# Values estimated by a neural network

Formula & Method & Remark & n-type SBH [eV] \\
\hline
Si (110) covered by NbAu$_2$, with interfacial Hf & ML-r2SCAN with HSE06 band edges & this method failed a lab check & 0.5 \\
β-Ga$_2$O$_3$ (100) covered by Sc & ML-r2SCAN with HSE06 band edges & this method failed a lab check & 0.1 \\
4H-SiC (0001) covered by Ni$_2$In & ML-r2SCAN with HSE06 band edges & this method failed a lab check & 1.3 \\
InP (001) covered by WRh$_3$ & ML-r2SCAN with HSE06 band edges & this method failed a lab check & 0.4 \\
H-terminated diamond (110) covered by PtPb$_4$ & ML-r2SCAN with HSE06 band edges & this method failed a lab check & 4.9 \\
SiGe (110) covered by TiB$_2$ & ML-r2SCAN with HSE06 band edges & this method failed a lab check & 0.6 \\
AlP (001) covered by V$_2$C & ML-r2SCAN with HSE06 band edges & this method failed a lab check & 0.7 \\
CdS (10$\bar{1}$0) covered by Ta$_2$Ni & ML-r2SCAN with HSE06 band edges & this method failed a lab check & 0.1 \\
Cr3Ga on ZnSe(001) & ML-r2SCAN with HSE06 band edges & this method failed a lab check & 1.2 \\
BAs (110) covered by Ti$_2$N & ML-r2SCAN with HSE06 band edges & this method failed a lab check & 1.5 \\
GaN (10$\bar{1}$0) covered by Nb$_3$Sn & ML-r2SCAN with HSE06 band edges & this method failed a lab check & 0.9 \\
Cd$_2$SeTe (110) covered by ScCo & ML-r2SCAN with HSE06 band edges & this method failed a lab check & -0.4 \\
Si (111) covered by Pd$_3$Pb, with interfacial F & ML-r2SCAN with HSE06 band edges & this method failed a lab check & 0.6 \\
O-terminated diamond (111) covered by CaAg & ML-r2SCAN with HSE06 band edges & this method failed a lab check & 4.3 \\
3C-SiC (001) covered by PdBi$_2$ & ML-r2SCAN with HSE06 band edges & this method failed a lab check & 0.7 \\
GaN (0001) covered by LaZn$_5$ & ML-r2SCAN with HSE06 band edges & this method failed a lab check & 0.8 \\
ZnO (000$\bar{1}$) covered by YCu$_5$ & ML-r2SCAN with HSE06 band edges & this method failed a lab check & 0.1 \\
AlN (000$\bar{1}$) covered by V$_3$Sn & ML-r2SCAN with HSE06 band edges & this method failed a lab check & 2.0 \\
YNi3 on c-BN(110) & ML-r2SCAN with HSE06 band edges & this method failed a lab check & 2.6 \\
Ge (110) covered by Nb$_3$Ge & ML-r2SCAN with HSE06 band edges & this method failed a lab check & 0.5 \\
InAlAs$_2$ (001) covered by VSi$_2$ & ML-r2SCAN with HSE06 band edges & this method failed a lab check & 0.5 \\
SiGe (110) covered by La$_3$Sn$_7$ & ML-r2SCAN with HSE06 band edges & this method failed a lab check & 0.8 \\
Y3Ge5 on InP(110) & ML-r2SCAN with HSE06 band edges & this method failed a lab check & 0.1 \\
CrB on Cd2SeTe(001) & ML-r2SCAN with HSE06 band edges & this method failed a lab check & 0.0 \\
MgAg on ZnSe(001) & ML-r2SCAN with HSE06 band edges & this method failed a lab check & 0.6 \\
Ga$_2$AsP (001) covered by Pt$_2$Ga$_3$ & ML-r2SCAN with HSE06 band edges & this method failed a lab check & 1.2 \\
O-terminated diamond (001) covered by CrP$_2$ & ML-r2SCAN with HSE06 band edges & this method failed a lab check & 3.0 \\
c-BN (110) covered by Rh$_2$Si & ML-r2SCAN with HSE06 band edges & this method failed a lab check & 2.9 \\
SiGe (001) covered by Ca$_2$N & ML-r2SCAN with HSE06 band edges & this method failed a lab check & 0.6 \\
H-terminated diamond (110) covered by AuIn$_2$ & ML-r2SCAN with HSE06 band edges & this method failed a lab check & 4.9 \\
GaN (0001) covered by RuSb & ML-r2SCAN with HSE06 band edges & this method failed a lab check & 0.4 \\
Si (111) covered by Cr, with interfacial Ir & ML-r2SCAN with HSE06 band edges & this method failed a lab check & 0.6 \\